formula & symmetry & functional & static ε$_r$ \\
\hline
NiSnF6·6H2O & R-3 & ML-r²SCAN+U and HSE06 & 4.54 \\
Li$_7$Cu(P$_2$O$_7$)$_4$ & Cmce & ML-r²SCAN, with HSE06's ε∞ & 7.9 \\
Fe2GeO4 & Fd-3m & ML-r²SCAN+U and HSE06 & 10.6 \\
Sr$_3$(PO$_4$)$_2$ & R$\bar{3}$m & ML-DFT (r2SCAN) & 16.2 \\
Ag$_3$Cr$_7$O$_{12}$ & P6$_3$/mcm & ML-PBEsol+U & 10.6 \\
CaB$_2$O$_4$ & Pnma & ML-r²SCAN+rVV10 & 7.1 \\
Ac$_2$O$_2$Se & P$\bar{3}$m1 & ML-r²SCAN and PBEsol+U & 15.2 \\
Cs4Mg3Zn3I16 & P-1 & ML-r²SCAN and r²SCAN+rVV10 & 7.3 \\
BaAcBS$_4$ & P2$_1$/m & ML-r²SCAN and r²SCAN+rVV10 & 14.9 \\
KLaCu$_2$B$_2$Te$_6$ & P1 & ML-hybrid DFT (HSE06) & 10.1 \\
K$_3$GaFe$_2$Cu$_3$F$_{18}$ & P2$_1$/c & ML-DFT (r2SCAN) & 7.9 \\
K$_5$Mo$_4$SbO$_{16}$ & P2$_1$/m & ML-DFT (r2SCAN) & 9.5 \\
CdTe & F$\bar{4}$3m & ML-r²SCANh & 10.0 \\
FePO4 & Pnma & ML-r²SCAN+U and HSE06 & 10.4 \\
Cs$_2$CoO$_3$ & Cmce & ML-r²SCAN+U and HSE06 & 9.3 \\
AlGaTe$_2$PNO$_6$ & P1 & ML-DFT (r2SCAN) & 7.8 \\
SrMnO$_2$I & Cmcm & ML-r²SCAN+U, with HSE06's ε∞ & 8.9 \\
MgMnB4MoO11 & P21/m & ML-r²SCAN+U, with HSE06's ε∞ & 9.8 \\
Ga(OH)$_3$ & R$\bar{3}$ & ML-r²SCANh & 7.4 \\
BaMgGa$_2$F$_{10}$ & P1 & ML-r²SCAN+U and HSE06 & 8.0 \\
La$_2$(SiN$_2$)$_3$ & C2/m & ML-DFT (r2SCAN) & 17.1 \\
C26H24CoN10O4S4 & P-1 & ML-DFT (r2SCAN) & 4.52 \\
AuZrSbO$_6$ & P$\bar{3}$1c & ML-DFT (r2SCAN) & 18.6 \\
CsRbP$_2$F$_8$ & P2$_1$/c & ML-r²SCAN+U and HSE06 & 5.11 \\
Th3SiS8 & I-42m & ML-r²SCAN and r²SCAN+rVV10 & 17.9 \\
Sc$_4$TaSb$_3$O$_{16}$ & Pmm2 & ML-DFT (PBEsol) & 20.9 \\
Cd3TeS2 & Fdd2 & ML-r²SCAN and r²SCAN+rVV10 & 9.8 \\
Na2Ca4CuO4F8 & P-1 & ML-DFT (r2SCAN) & 7.6 \\
Pt$_2$V$_8$O$_{15}$ & C2/c & ML-r²SCANh & 20.0 \\
Mg$_{13}$Mn$_3$ZnTe$_{12}$S$_5$ & P$\bar{4}$m2 & ML-DFT (r2SCAN) & 7.8 \\
Ge$_8$H$_{13}$C$_4$N$_2$O$_2$ & I$\bar{4}$2m & ML-r²SCAN and r²SCAN+rVV10 & 5.08 \\
K2SiGeO4 & R3 & ML-DFT (r2SCAN) & 7.4 \\